# Values estimated by a neural network for possibly hypothetical materials

In5Al35Sb24As16 (Pc, No. 7); ML-r2SCAN+rVV10; lattice vibrational free energy at 50 K: 37 meV per atom
Hf3Zr5N2 (Ibam); ML-r2SCAN; lattice vibrational free energy at 50 K: 37 meV per atom
Zr2Mn3Zn3S10 (P21/c); ML-r2SCAN+rVV10; lattice vibrational free energy at 50 K: 37 meV per atom
Cu2SiF8 (C2/m); ML-r2SCAN; lattice vibrational free energy at 50 K: 63 meV per atom
aluminate sodalite Al6Sr4O12S; ML-r2SCAN; lattice vibrational free energy at 50 K: 75 meV per atom
TaCs3S4 (P-43m, No. 215); ML-r2SCAN+rVV10; lattice vibrational free energy at 50 K: 25 meV per atom
ZnLaPO (R-3m, No. 166); ML-r2SCAN; lattice vibrational free energy at 50 K: 41 meV per atom
Mg2CaN2 (P-3m1, No. 164); ML-r2SCAN; lattice vibrational free energy at 50 K: 65 meV per atom
TiIn2Ag2Te4 (P42/mcm, No. 132); ML-r2SCAN+rVV10; lattice vibrational free energy at 50 K: 15 meV per atom
YLa3Tl4S8 (R-3m, No. 166); ML-r2SCAN+rVV10; lattice vibrational free energy at 50 K: 24 meV per atom
Mg3ZnF8 (C222, No. 21); ML-r2SCAN+U; lattice vibrational free energy at 50 K: 57 meV per atom
ScF3 (P6/mmm); ML-r2SCAN; lattice vibrational free energy at 50 K: 51 meV per atom
Sb3AsS6 (Pmc21, No. 26); ML-r2SCAN; lattice vibrational free energy at 50 K: 31 meV per atom
AgMn2AlS4 (I-42m); ML-r2SCAN; lattice vibrational free energy at 50 K: 40 meV per atom
Li2Ni3SiO6 (C2/m); ML-r2SCAN; lattice vibrational free energy at 50 K: 73 meV per atom
Al4SbAs3 (P-43m, No. 215); ML-r2SCAN+rVV10; lattice vibrational free energy at 50 K: 42 meV per atom
TaOF3 (Cmcm, No. 63); ML-r2SCAN+rVV10; lattice vibrational free energy at 50 K: 60 meV per atom
Sc4InNaS8 (F-43m, No. 216); ML-r2SCAN; lattice vibrational free energy at 50 K: 40 meV per atom
AlRbBr6 (P3, No. 143); ML-r2SCAN+rVV10; lattice vibrational free energy at 50 K: 20 meV per atom
RhSb (P63/mmc, No. 194); ML-r2SCAN; lattice vibrational free energy at 50 K: 24 meV per atom
LaPS4 (P-1); ML-r2SCAN+rVV10; lattice vibrational free energy at 50 K: 45 meV per atom
FeAg4Ge2S7 (P21, No. 4); ML-r2SCAN; lattice vibrational free energy at 50 K: 33 meV per atom
AgNi5Se8S4 (P3m1, No. 156); ML-r2SCAN; lattice vibrational free energy at 50 K: 33 meV per atom
Ir3RuSi2 (P21, No. 4); ML-r2SCAN; lattice vibrational free energy at 50 K: 39 meV per atom